Neural-network predictions for materials that may not exist (not first-principles results).

a-S0.42Sb0.29Ge0.21Si0.08
functional: an ML model of a learned potential
density: 3.91 g/cm³

amorphous Si52Ta48 oxynitride with 31% N
functional: an ML model of a learned potential
density: 5.09 g/cm³

a-As0.31Ge0.3Se0.29S0.1
functional: an ML model of a learned potential
density: 4.32 g/cm³

non-crystalline Al2O3/La2O3-doped SiO2 (6.5 mol% Al2O3 and 2.2 mol% La2O3)
functional: an ML model of a learned potential
density: 2.39 g/cm³

amorphous silicon lanthanum oxynitride (Si0.68La0.32O1.271N0.38)
functional: an ML model of a learned potential
density: 3.98 g/cm³

amorphous Si68Sr32 oxynitride with 18% N
functional: an ML model of a learned potential
density: 3.21 g/cm³

amorphous Si58Ti30Sr12 oxynitride with 35% N
functional: an ML model of a learned potential
density: 3.31 g/cm³

a-Si0.46La0.44Sr0.1O1.68
functional: an ML model of a learned potential
density: 4.54 g/cm³

a-Si0.75Al0.13La0.12O1.88
functional: an ML model of a learned potential
density: 2.75 g/cm³

a-Te0.43Si0.4Ge0.17
functional: an ML model of a learned potential
density: 4.37 g/cm³

a-Ge0.69Ta0.31O2.16
functional: an ML model of a learned potential
density: 4.41 g/cm³

amorphous lanthanum silicon yttrium oxynitride (La0.56Si0.24Y0.2O1.178N0.295)
functional: an ML model of a learned potential
density: 5.35 g/cm³

a-Si0.48Ta0.39Ti0.13O2.2
functional: an ML model of a learned potential
density: 4.18 g/cm³

amorphous Si76Ta17Y7 oxynitride with 25% N
functional: an ML model of a learned potential
density: 3.64 g/cm³

a-(SiO2)0.745(SrO)0.143(TiO2)0.092(Al2O3)0.02
functional: an ML model of a learned potential
density: 2.61 g/cm³

amorphous silicon aluminum titanium oxynitride (Si0.61Al0.3Ti0.09O1.147N0.469)
functional: an ML model of a learned potential
density: 2.73 g/cm³